Calculated results with some random noise added

m-HfO₂, La_Hf–Fᵢ pair; approximate HSE (remark: the host may rearrange around La_Hf–F_i(+1); a lower state of La_Hf–F_i(+1) may be missing; F_i(+1) can rearrange into a lower defect; F_i can rearrange into a lower defect); pair binding energy for (La_Hf–Fᵢ)⁺ formed from La_Hf⁰ + Fᵢ⁺ (isolated defects minus complex) 2.37 eV
alpha-Al₂O₃ (R3̄c, no. 167), C_O–Va_O pair; approximate HSE (remark: the host may rearrange around C_O–v_O(+8); C_O–v_O(+8) may not be converged; C_O(+6) may not be converged); pair binding energy for E_F at the VBM (isolated defects minus complex) -3.63 eV